Rough figures, taken from calculations and perturbed at random

[approximate HSE06] diamond cubic Si [Fd-3m], C on Si's site next to interstitial C (remark: at or just beyond a band edge in HSE06): (+1/0) donor level above the valence band = -0.41 eV
[approximate HSE06] HfO2 [Pca21], La on Hf's site next to Ta on Hf's site: (+1/0) donor level above the valence band = 0.8 eV
[approximate HSE06] wurtzite AlN, Ga_Al–V_N: (+1/0) donor level above the valence band = 4.13 eV
[approximate HSE06] monoclinic O₂Zr [P2₁/c], La_Zr–Nb_Zr: (+1/0) donor level above the valence band = 0.43 eV